ML estimates for possibly hypothetical materials.

## Pt2CuGeS4 (I-42m, No. 121)
ML-r2SCAN results
interband ε2 (0.5 eV): 26

## La3Mg4Sn4 (Immm)
ML-r2SCAN results
interband ε2 (0.5 eV): 32

## MgU3In5CoPt2 (Pnnm)
ML-r2SCAN results
interband ε2 (0.5 eV): 56

## BaCaMgAl (F-43m)
ML-r2SCAN results
interband ε2 (0.5 eV): 46

## GaMgLa2 (P4/mmm, No. 123)
ML-r2SCAN results
interband ε2 (0.5 eV): 40

## Rh6Pt3Sn2Ga6 (R3m, No. 160)
ML-r2SCAN results
interband ε2 (0.5 eV): 50

## SrAl2Sn2 (P-3m1)
ML-r2SCAN results
interband ε2 (0.5 eV): 1.7

## AuLa2Ge5 (Cmcm, No. 63)
ML-r2SCAN results
interband ε2 (0.5 eV): 76